A fitted model's guesses for possibly hypothetical materials (not first-principles results):

a-La-Ba-O (cation ratio La:Ba = 51:49) by ML-r2SCAN+rVV10 (remark: a learned potential made the glass) → energy of formation -3.25 eV per atom
a-In-Al-Hf-O (cation ratio In:Al:Hf = 68:21:11) by ML-r2SCAN+rVV10 (remark: a learned potential made the glass) → energy of formation -2.32 eV per atom